# Machine-learning estimates for possibly hypothetical materials

With ML-r²SCAN with hybrid band edges, we obtain for a-Si0.8Ta0.2O2.1/In2AsP (remark: a learned potential made the glass; this method failed a lab check) a conduction-band offset ΔEc (barrier for electrons) of 3.67 eV.